Surrogate-model predictions for materials that may not exist (not calculations).

compound  symmetry  system  theory  formation energy of a close antisite pair [eV]
ZnGa4O8  #2  (Zn_Ga + Ga_Zn) defect complex, charge: 0  ML-r²SCAN+U  0.17